# Approximate values from a learned model for possibly hypothetical materials (not first-principles results)

## PdGa5 on 3C-SiC(110)
ML-r2SCAN with HSE06 band edges results
remark: this method failed a lab check
Schottky barrier height for electrons: 0.76 eV

## K3Sr3Tl2SbI14 (Pcca)
ML-r2SCAN+rVV10 results
hole effective mass: 2.66 mₑ

## SnNb₆Gd₂SO₁₅ (Cc, monoclinic)
ML-DFT-HSE06 results
ε∞: 6.30

## TiMnLiO₄ (Imma, orthorhombic)
ML-r2SCAN+U and HSE06 results
static k value: 27.1